Estimates, from a fitted model

ML-estimated band gap [eV]:
CaB₄.₈S₁.₂ is 2.4
Au₃Cd₅FO₉ is 2.1
Ag₃CeK₂STe₃ is 1.2
Er₃Mo₃N₁₉P₆ is 2.3
CaMnO₆Ti₂ (P4₂/nmc, No. 137) is 2.1
Sn1.02Si0.846Se0.1As0.094S2.93 is 2.1
BaPS₄Tl (Pnma, No. 62) is 3.0
SrEr₁.₆In₀.₄S₄ is 2.7